Machine-learning estimates, not calculations

Compound	Method	Remark	Interface separation energy [J/m^2]
YIr2(111) on top of Cu2O(111)	estimated r²SCAN+rVV10	this method failed a lab check: work of separation	3.2
CuAl2(101) on top of BaO(100)	estimated r²SCAN+rVV10	this method failed a lab check: work of separation	1.1